Rough figures, taken from calculations and perturbed at random.

The approximate HSE06 + SOC value of the electron barrier from the first layer into the second for In0.5625Ga0.4375As/Al0.875Ga0.125As0.375Sb0.625 on InAs(001) is 0.94 eV.
We report the approximate HSE06 + SOC electron barrier from the first layer into the second for the GaSb₀.₉₃₇₅P₀.₀₆₂₅/AlSb₀.₈₇₅P₀.₁₂₅ heterojunction grown on InP(001) as about -0.35 eV.
We consider the Ga₀.₄₃₇₅Al₀.₅₆₂₅As/Ga₀.₀₆₂₅Al₀.₉₃₇₅As heterojunction grown on GaAs₀.₉₃₇₅Sb₀.₀₆₂₅(001), for which the approximate HSE06 + SOC electron barrier from the first layer into the second is -0.16 eV.
The approximate HSE06 + SOC electron barrier from the first layer into the second for In0.3125Al0.6875N/Al0.25Ga0.75N on GaN(10−10) is about 0.49 eV.
What does approximate HSE06 + SOC give for the electron barrier from the first layer into the second of the InP/Mg₀.₆₂₅Hg₀.₃₇₅S heterojunction grown on InP(110) (remark: this method failed a lab check: barrier for electrons)? about -0.11 eV.
The approximate HSE06 + SOC result for the electron barrier from the first layer into the second of the In₀.₁₂₅Al₀.₂₅Ga₀.₆₂₅As/GaSb₀.₁₈₇₅As₀.₈₁₂₅ heterojunction grown on GaAs(001) is -0.14 eV.
Result for the β-AlGaO₃/β-AlGa₀.₇₅In₀.₂₅O₃ heterojunction grown on β-Al₀.₅Ga₁.₅O₃(010), approximate dielectric-dependent hybrid + SOC level, electron barrier from the first layer into the second: -0.5 eV.
For the Ge/Ge₀.₂₈₁₂₅Si₀.₇₁₈₇₅ heterojunction grown on Si₀.₁₅₆₂₅Ge₀.₈₄₃₇₅(001), the approximate HSE06 + SOC electron barrier from the first layer into the second is about -0.48 eV.
The short answer is that the approximate HSE06 + SOC electron barrier from the first layer into the second for InP/In0.75Al0.25P0.9375Sb0.0625 on InP(001) is about 0.35 eV.
Question: For GaP0.1875Sb0.8125/InAs on InAs(001), what is the electron barrier from the first layer into the second in approximate HSE06 + SOC? Answer: -0.72 eV.
Next is KNbO3/KNb0.5Sb0.5O3 on KNb0.5Sb0.5O3(001) (remark: this method failed a lab check: barrier for electrons), where approximate dielectric-dependent hybrid + SOC puts the electron barrier from the first layer into the second at 1.2 eV.
Evaluating the electron barrier from the first layer into the second for the In₀.₆₂₅Ga₀.₃₇₅As₀.₈₇₅Sb₀.₁₂₅/Ga₀.₃₇₅In₀.₆₂₅As heterojunction grown on InP(001) with approximate HSE06 + SOC gives 0.16 eV.
The approximate HSE06 + SOC number for the electron barrier from the first layer into the second of the InP₀.₇₅As₀.₂₅/Al₀.₃₁₂₅In₀.₆₈₇₅As heterojunction grown on InP(001) is -0.2 eV.
Based on approximate HSE06 + SOC, the electron barrier from the first layer into the second for the InP/Al₀.₁₂₅In₀.₈₇₅P heterojunction grown on InP(110) is estimated at about -0.03 eV.
